Please note that all values here are machine-learned estimates of the indicated method's results, not actual calculations or measurements. Some random noise has been added.

Based on ML-estimated r2SCAN, the relaxed work of separation (cost per unit area of detaching the film, with the impurity on the more favourable face) for the Ag(001)/Al-terminated Ti$_2$AlC(0001) junction incorporating Cl impurities at 1.2e15 cm⁻² (remark: not checked against measurements) is estimated at 0.2 J/m2.
The ML-estimated r2SCAN+rVV10 prediction for the work of separation (relaxed, with the impurity staying on whichever surface gives the lower energy) of the NiAl(110)/rock salt-structured TaN(110) junction incorporating 3.7e14 Cl atoms per square centimetre (remark: this method has passed no lab check, and failed one on pairs that react) is 0.2 J/m2.
For the film-substrate work of separation (including relaxation, with the impurity remaining on the surface where it is more stable) for an interface holding a sheet density of 2.1e14 N atoms per cm² between Cu(111) and MoSi-terminated Mo$_3$Si(001) (remark: not checked against measurements), the ML-estimated r2SCAN value is 2.6 J/m2.
The ML-estimated r2SCAN+rVV10 number for the relaxed work of adhesion of Au(111) deposited over an amount of Zr equivalent to 0.76 ML on Si-terminated La$_2$SiO$_5$(010) (remark: this method failed a lab check: a work of adhesion's change between two substrates) is 1.6 J/m2.
The ML-estimated r2SCAN value of the dopant segregation energy (positive if the dopant prefers the semiconductor interior to every interface site) for interstitial W at the interface that Si(111) forms with PtGe (MnP type) (remark: an idealized interface) is -2.0 eV.
